Values estimated by a neural network for real and hypothetical materials (not calculations):

We ran ML-r2SCAN+rVV10 with HSE06 band edges on the Pm-3m KMgF<sub>3</sub>(100)/R-3m NaLuSe<sub>2</sub>(10-14) interface and found that its valence band lineup (KMgF<sub>3</sub> measured from NaLuSe<sub>2</sub>) is -5.37 eV.
We ran ML-r2SCAN+rVV10 with HSE06 band edges on the Pa-3 PtAs<sub>2</sub>(110)/P4/nmm BaZrN<sub>2</sub>(001) interface and found that its valence band lineup (PtAs<sub>2</sub> measured from BaZrN<sub>2</sub>) is 0.07 eV.
When the I-42d AgInTe<sub>2</sub>(110)/I4<sub>1</sub>/amd TiO<sub>2</sub>(112) interface is calculated with ML-r2SCAN+rVV10 with HSE06 band edges, the valence band lineup (AgInTe<sub>2</sub> measured from TiO<sub>2</sub>) is 3.07 eV.
When the P-3m1 La<sub>2</sub>O<sub>2</sub>Se(0001)/P-31m SrSb<sub>2</sub>O<sub>6</sub>(10-11) interface is calculated with ML-r2SCAN+rVV10 with HSE06 band edges, the valence band lineup (La<sub>2</sub>O<sub>2</sub>Se measured from SrSb<sub>2</sub>O<sub>6</sub>) is 2.83 eV.
We ran ML-r2SCAN+rVV10 with HSE06 band edges on R-3m NaErS2(10-14) on Amm2 KNbO3(010) (remark: 4f levels left out) and found that its valence band lineup (NaErS<sub>2</sub> measured from KNbO<sub>3</sub>) is 2.41 eV.
When the P6<sub>3</sub>mc CdSe(10-10)/I4<sub>1</sub>/a BaWO<sub>4</sub>(101) interface is calculated with ML-r2SCAN+rVV10 with HSE06 band edges, the valence band lineup (CdSe measured from BaWO<sub>4</sub>) is 2.16 eV.
When the R-3m AgScO<sub>2</sub>(01-12)/P4<sub>2</sub>/mnm SnO<sub>2</sub>(110) interface, coincidence cell 3 is calculated with ML-r2SCAN+rVV10 with HSE06 band edges, the valence band lineup (AgScO<sub>2</sub> measured from SnO<sub>2</sub>) is 1.64 eV.
When the R-3 La<sub>4</sub>Ti<sub>3</sub>O<sub>12</sub>(01-12)/Pm-3m BaSnO<sub>3</sub>(110) interface is calculated with ML-r2SCAN+rVV10 with HSE06 band edges, the valence band lineup (La<sub>4</sub>Ti<sub>3</sub>O<sub>12</sub> measured from BaSnO<sub>3</sub>) is 0.50 eV.